Q: What does ML-r2SCAN+rVV10 give for K4AuI7 in C2/m, monoclinic?
A: The predicted E_gap is 0.63 eV.

Q: What does ML-hybrid DFT (HSE06) give for the La_Sr defect in SrB4O7 in Pmn21, orthorhombic (remark: further charges may be stable)?
A: The transition level ε(+1/0) measured from the VBM is 6.91 eV.

Task: estimate the ML model of the study of adsorption in HSE06 (starting from r2SCAN's structures) result for the (100) Nb3Co5Sb2 surface in P4/mbm, tetragonal.
Answer: OH adsorption energy (HSE06) -1.32 eV

Task: estimate the ML-DFT (r2SCAN) result for Ba3Pd4Sn2 in C2/m, monoclinic.
Answer: unscreened plasma frequency 3.19 eV